Machine-learning estimates, not calculations

Within ML-estimated r²SCAN+rVV10, a NbB2(11-20) (P6/mmm)/Ta2C(01-11) (P-3m1) junction is found to have a W_sep of 4.14 J/m2. Within ML-estimated r²SCAN+rVV10, an In(001) (I4/mmm)/CaMnO3(010) (Pnma) junction (remark: this method failed a lab check: work of separation) is found to have a W_sep of 1.56 J/m2.